Learned estimates of DFT results:

At the ML-r²SCAN+rVV10 level, 1L WSi₂N₄ supported on Ag(110) shows a work of adhesion W_adh for rigid separation of 0.4 J/m^2.

At the ML-r²SCAN+rVV10 level, 1L arsenene supported on Au(110) shows a work of adhesion W_adh for rigid separation of 1.0 J/m^2.

At the ML-r²SCAN+rVV10 level, 1L ZrS₃ supported on Ta(110) shows a work of adhesion W_adh for rigid separation of 6.0 J/m^2.

At the ML-r²SCAN+rVV10 level, monolayer SnO on In(101) shows a work of adhesion W_adh for rigid separation of 0.4 J/m^2.

At the ML-r²SCAN+rVV10 level, monolayer InSe on NiSi2(110) shows a work of adhesion W_adh for rigid separation of 0.3 J/m^2.

According to ML-r²SCAN+rVV10, 1L MoTe₂ supported on CoSi₂(111) has a work of adhesion W_adh for rigid separation of 0.4 J/m^2.

At the ML-r²SCAN+rVV10 level, 1L MoSe₂ supported on Ir(111) shows a work of adhesion W_adh for rigid separation of 1.2 J/m^2.

According to ML-r²SCAN+rVV10, 1L MoS₂ supported on W(111) has a work of adhesion W_adh for rigid separation of 2.2 J/m^2.

According to ML-r²SCAN+rVV10, 1L BiOI supported on CoSi₂(110) has a work of adhesion W_adh for rigid separation of 0.3 J/m^2.

According to ML-r²SCAN+rVV10, 1L WSSe (S side down) supported on TaC(100) has a work of adhesion W_adh for rigid separation of 0.7 J/m^2.

At the ML-r²SCAN+rVV10 level, 1L GaTe supported on Ta(110) shows a work of adhesion W_adh for rigid separation of 1.6 J/m^2.

According to ML-r²SCAN+rVV10, 1L MoSSe (Se side down) supported on Ca₂N has a work of adhesion W_adh for rigid separation of 1.2 J/m^2.

At the ML-r²SCAN+rVV10 level, 1L BiOI supported on 1T-TaSe₂ shows a work of adhesion W_adh for rigid separation of 0.2 J/m^2.

According to ML-r²SCAN+rVV10, 1L PtTe₂ supported on Os(0001) has a work of adhesion W_adh for rigid separation of 1.8 J/m^2.

According to ML-r²SCAN+rVV10, monolayer MoS2 on TiN(100) has a work of adhesion W_adh for rigid separation of 0.8 J/m^2.

According to ML-r²SCAN+rVV10, 1L ZrS₃ supported on TiC(100) has a work of adhesion W_adh for rigid separation of 0.4 J/m^2.